Rough figures, taken from calculations and perturbed at random.

Q: What is the approximate r2SCAN meta-GGA transition level above valence band (-1/-3) for a Ca-on-Zr substitution complexed with a N-on-O substitution in monoclinic ZrO$_{2}$ (P2$_{1}$/c, No. 14) (remark: Ca_Zr–N_O(-1) has rearranged away from the named sites; the host may rearrange around Ca_Zr–N_O(-1))? A: 2.03 eV.
Our approximate HSE06 hybrid DFT estimate of the binding energy (positive if they attract) (between neutral defects) for C on O's site next to La on Hf's site in HfZrO4 (Pc, an ordered alloy) is 3.36 eV.
The approximate r2SCAN+rVV10 with HSE06 band edges value of the electron barrier for Au(001) on top of Nb$_{2}$O$_{5}$(111) is about 1.02 eV.
We report the approximate r2SCAN+rVV10 work of separation for Fm-3m Pt(111) on Pmn21 WTe2(001) as about 1.4 J/m².
With exchange and correlation described by approximate HSE06 hybrid DFT, the metastable transition level below conduction band (-1/-2) for a Ca-on-Hf substitution complexed with a Si-on-Hf substitution in monoclinic HfO$_{2}$ is about 4.37 eV.
Going by approximate HSE06 hybrid DFT, the migration barrier (in all three dimensions) for interstitial vanadium diffusion in bixbyite Y$_{2}$O$_{3}$ (q=+2, unpaired electrons: 3) should be about 2.7 eV.
The entry for Zr migration by the vacancy mechanism in Ti (P63/mmc, hcp, on Ti's site, paired with a vacancy of Ti) records the approximate r2SCAN meta-GGA solute-vacancy binding energy (positive if they attract) as about 0.17 eV.
Note that the approximate r2SCAN meta-GGA segregation energy (from the interior of Si0.75Ge0.25) for the Si-on-Si$_{0.75}$Ge$_{0.25}$(001) heterojunction with N incorporated on an interfacial Ge or Si lattice site (0.83 × 10¹⁴ atoms per square centimeter) (remark: another sort of site lies lower; the alloy is an ordered stand-in; a nearly equal site gives another shift) is 0.0 eV.
Approximate PBE0 transition level above valence band (+5/+1) for an Al-on-Zn substitution complexed with a N-on-O substitution in InGaZnO$_{4}$ (P2/m, No. 10, chemically ordered alloy) (remark: Al_Zn–N_O(+5) has rearranged away from the named sites; Al_Zn–N_O(+5) may not be converged; the host may rearrange around Al_Zn–N_O(+5)): 0.7 eV.
In approximate r2SCAN with HSE06 band edges, the electron barrier associated with a NbCrN/AlAs(001) Schottky contact (remark: this method failed its lab check) is 0.99 eV.
Within approximate PBE0, the binding energy (positive if they attract) (N_O(-1) + Cu_i(+2) → N_O–Cu_i(+1)) for N on O's site next to interstitial Cu in monoclinic HfO2 (P21/c) comes to about 0.60 eV.
The conduction offset (film less substrate) for the cubic ZnGa$_{2}$O$_{4}$(110)/cubic BAs(110) heterojunction, according to approximate r2SCAN+rVV10 with HSE06 band edges, is about -0.94 eV.
The transition level above valence band (+1/0) obtained with approximate PBE0 for an Al-on-Hf substitution in ferroelectric orthorhombic HfO$_{2}$ (remark: the host may rearrange around Al_Hf(+1)) is about 0.83 eV.
In this work, the binding energy (positive if they attract) (B_Ga(0) + v_Ga(+1) → B_Ga–v_Ga(+1)) for B on Ga's site next to a vacancy of Ga in wurtzite GaN (P63mc) (remark: B_Ga–v_Ga can rearrange into a lower defect) at the approximate HSE06 hybrid DFT level is about 1.1 eV.
